SnSi in No. 216, Al substituting for Si (AlSi); ML-HSE (remark: further charges may be stable); (0/−) CTL above the VBM: 0.02 eV
Ca₆Y₂W₃O₁₈ in No. 166; ML-r²SCAN; static dielectric constant ε0: 36.3
Cu₈Ge in No. 139; ML-r2SCAN+rVV10; predicted band gap: 0.00 eV
Mo3Re on amorphous ZrO2; ML-r²SCAN (remark: a learned potential made the glass; this method failed a lab check); Φm,eff: 4.03 eV
monolayer MoTe2 on NbSe2; ML-r2SCAN+rVV10 with HSE06 band edges (remark: this method failed a lab check); Schottky barrier height for electrons: 1.37 eV
FeN5Ir6 in Immm; ML-r²SCAN; plasma energy ħω_p: 3.76 eV
Ba(AsF₆)₂ in No. 1, O substituting for As (OAs); ML-r2SCAN+rVV10 with HSE06 band edges (remark: further charges may be stable); (+/0) CTL above the VBM: 2.12 eV
Ir2Si in I4/mmm; ML-PBEsol + SOC; room-temperature resistivity: 7.7 μΩ cm
MgSe in No. 186, Li interstitial (Liᵢ); ML-r2SCAN+rVV10 with HSE06 band edges (remark: further charges may be stable); (+/0) CTL above the VBM: 3.64 eV
film of Al(100) on Rb₂Te(111); ML-r2SCAN+rVV10 with HSE06 band edges (remark: this method failed a lab check); Schottky barrier height for electrons: 1.66 eV
Pb(001) coating on BaWO₄(101); ML-r2SCAN+rVV10 (remark: this method failed a lab check); interface separation energy: 0.29 J/m2
Ho₂BeSi₂Pt in No. 166; ML-r²SCAN (remark: 4f levels left out); predicted band gap: 0.00 eV
EuHf₆MnBi₃N₅ in No. 176; ML-GGA-PBEsol; room-temperature resistivity: 60 μΩ cm
Pb₂Se in No. 63; ML-PBEsol + SOC; room-temperature resistivity: 64 μΩ cm
non-crystalline Y₀.₅₄Si₀.₃₇Ta₀.₀₉O₁.₄₀₃N₀.₂₄₈; ML-r²SCAN (remark: a learned potential made the glass); predicted electronic band gap taking tail states into account: 3.58 eV
Pb4Po3I2 in C2/m; ML-r2SCAN+rVV10; predicted band gap: 0.84 eV